These calculated values have been blurred a little, so none is exact

| formula | system | theory | E_bind (positive means attraction) for Lu_Hf^-1 + Ti_Hf^-2 ⇌ (Lu_Hf–Ti_Hf)^-3 [eV] |
|---|---|---|---|
| monoclinic HfO2 | Lu_Hf–Ti_Hf complex | approximate HSE06 | -0.69 |